Surrogate-model predictions

rhombohedral Ga2O3(0001)/SrO(100) interface
functional: ML-predicted r2SCAN+rVV10
work of separation: 1.67 J/m²

Pmc21 ScAlN2(100) [wurtzite (11-20)] on R-3 ZnGeO3(0001)
functional: ML-predicted r2SCAN+rVV10
work of separation: 1.69 J/m²

I4/mmm Pt2Si(100) on P4/nmm CuMnAs(001)
functional: ML-predicted r2SCAN+rVV10
work of separation: 3.32 J/m²

P-3m1 SrZn2As2(0001) on P63/mmc BaAgSb(0001)
functional: ML-predicted r2SCAN+rVV10
work of separation: 0.56 J/m²

P6/mmm CoSn(0001) on R-3m PtTe(0001)
functional: ML-predicted r2SCAN+rVV10
work of separation: 1.55 J/m²

YPt2(100)/rhombohedral LaAlO3(01-12) interface
functional: ML-predicted r2SCAN+rVV10
remark: this method failed a lab check: work of separation
work of separation: 3.27 J/m²

P213 CoSi(100) on Pm-3m TiRu(110)
functional: ML-predicted r2SCAN+rVV10
work of separation: 4.45 J/m²

Pb(100)/YNi2(111) interface
functional: ML-predicted r2SCAN+rVV10
work of separation: 2.34 J/m²

ZnSnO3(11-20)/Sb2S3(100) interface
functional: ML-predicted r2SCAN+rVV10
work of separation: 0.48 J/m²

CuTe(001)/AlAs(110) interface
functional: ML-predicted r2SCAN+rVV10
remark: this method failed a lab check: work of separation
work of separation: 0.24 J/m²

TaN(10-11) [P-6m2]/V(110) interface
functional: ML-predicted r2SCAN+rVV10
work of separation: 4.72 J/m²

Al(110)/tetragonal PbTiO3(210) interface
functional: ML-predicted r2SCAN+rVV10
remark: this method failed a lab check: work of separation
work of separation: 1.53 J/m²